Machine-learning estimates, not calculations

Calculations on I4/mcm Ba3SiO5(001) on P41212 SiO2(001) with estimated r2SCAN+rVV10 yield an ideal work of separation (W_sep) of 2.8 J m-2.